Machine-learning estimates, not calculations

When Fm-3m CaF<sub>2</sub> (110)/Fddd InOF (100) is calculated with ML-predicted r²SCAN+rVV10, the ideal work of separation is 1.02 J m-2.
We ran ML-predicted r²SCAN+rVV10 on I4/mcm Mo<sub>5</sub>Si<sub>3</sub> (101)/Pm-3m YbIn (111) and found that its ideal work of separation is 2.78 J m-2.